Learned estimates of DFT results for known or invented materials (not simulated directly)

Q: What does ML-r2SCAN give for monoclinic Sc₃Zn₂Ir₃Rh [P2/c]?
A: The interband contribution to ε2 at 5 eV is 11.6.

Task: estimate the ML-r2SCAN result for tetragonal CaIr₂O₆ [P4₂/mnm].
Answer: interband contribution to ε2 at 5 eV 3.70

Q: What does ML-r2SCAN give for cubic Sc₃MgP₈ [Fm3̄m]?
A: The interband contribution to ε2 at 5 eV is 11.0.

Q: What does ML-r2SCAN give for MoRhGa [I4mm]?
A: The interband contribution to ε2 at 5 eV is 10.7.

Task: estimate the ML-r2SCAN result for orthorhombic Ca₂Ni₂RhGe₂ [Pmma].
Answer: interband contribution to ε2 at 5 eV 5.63

Task: estimate the ML-r2SCAN result for rhombohedral ZrTi₂Cu₃Se₆ [R3̄m].
Answer: interband contribution to ε2 at 5 eV 7.99

Task: estimate the ML-r2SCAN result for tetragonal Cu₅GeSb [P4/mmm].
Answer: interband contribution to ε2 at 5 eV 7.64

Task: estimate the ML-r2SCAN result for tetragonal La₂Ir₄B₃Ga [P4̄m2].
Answer: interband contribution to ε2 at 5 eV 9.3

Task: estimate the ML-r2SCAN result for Y2Hf7In [P-4m2].
Answer: interband contribution to ε2 at 5 eV 7.03

Q: What does ML-r2SCAN give for tetragonal TiNbMo₂N₂ [P4mm]?
A: The interband contribution to ε2 at 5 eV is 12.8.

Task: estimate the ML-r2SCAN result for orthorhombic La₂Y₆HfGa₆Pt₅ [P222].
Answer: interband contribution to ε2 at 5 eV 8.7

Task: estimate the ML-r2SCAN result for orthorhombic ScRuB₄ [Pbam].
Answer: interband contribution to ε2 at 5 eV 10.0

Task: estimate the ML-r2SCAN result for monoclinic Gd₅Ir₂ [C2/c].
Answer: interband contribution to ε2 at 5 eV 7.73

Q: What does ML-r2SCAN give for monoclinic Y₂RhSi₂ [C2/m]?
A: The interband contribution to ε2 at 5 eV is 8.9.

Q: What does ML-r2SCAN give for tetragonal Co₂NiPd [P4/nmm]?
A: The interband contribution to ε2 at 5 eV is 4.68.

Task: estimate the ML-r2SCAN result for Ba6Mg5Zn7Ge6Rh7 [C2].
Answer: interband contribution to ε2 at 5 eV 5.77

Task: estimate the ML-r2SCAN result for orthorhombic ordered Ba₀.₅Sr₀.₅In₅ [Pmmm].
Answer: interband contribution to ε2 at 5 eV 2.73

Q: What does ML-r2SCAN give for Y3RhCu2 [Cmmm]?
A: The interband contribution to ε2 at 5 eV is 9.0.

Q: What does ML-r2SCAN give for tetragonal Zr₄AlSn [P4/mmm]?
A: The interband contribution to ε2 at 5 eV is 8.7.

Task: estimate the ML-r2SCAN result for Fe4Au4Mg [I4/mmm].
Answer: interband contribution to ε2 at 5 eV 6.01

Q: What does ML-r2SCAN give for monoclinic Ni₃Cu₄Pt₂ [C2/m]?
A: The interband contribution to ε2 at 5 eV is 5.45.

Task: estimate the ML-r2SCAN result for MgCd2 [Imma].
Answer: interband contribution to ε2 at 5 eV 1.19

Task: estimate the ML-r2SCAN result for rhombohedral ZrCu₂Au₄Al [R3̄m].
Answer: interband contribution to ε2 at 5 eV 7.07

Q: What does ML-r2SCAN give for hexagonal DyRhIr [P6̄2m]?
A: The interband contribution to ε2 at 5 eV is 8.7.

Task: estimate the ML-r2SCAN result for rhombohedral Lu₈Al₉Zn₁₂Co₇As₃ [R3m].
Answer: interband contribution to ε2 at 5 eV 9.1

Task: estimate the ML-r2SCAN result for rhombohedral HfZrAlSn₁₆ [R3m].
Answer: interband contribution to ε2 at 5 eV 5.45

Task: estimate the ML-r2SCAN result for Mg15VMo2Pd12 [R-3m].
Answer: interband contribution to ε2 at 5 eV 4.42

Task: estimate the ML-r2SCAN result for hexagonal Ba₂In₆CoPd [P6₃mc].
Answer: interband contribution to ε2 at 5 eV 4.70

Task: estimate the ML-r2SCAN result for trigonal Sc₉Zn₁₁In₃SnRh₆ [P3̄m1].
Answer: interband contribution to ε2 at 5 eV 8.8

Q: What does ML-r2SCAN give for monoclinic Ca₂Ga₃Si₂ [C2/m]?
A: The interband contribution to ε2 at 5 eV is 6.24.

Task: estimate the ML-r2SCAN result for cubic TiCuPtAg [F4̄3m].
Answer: interband contribution to ε2 at 5 eV 8.43

Q: What does ML-r2SCAN give for hexagonal Al₃Sn [P6̄m2]?
A: The interband contribution to ε2 at 5 eV is 1.27.